Calculated results with some random noise added

Formula  Symmetry  Case  Functional  E(+/0) - E_VBM [eV]
HfO2  Pca21  N on O's site next to Sc on Hf's site  approximate HSE06 hybrid DFT  2.1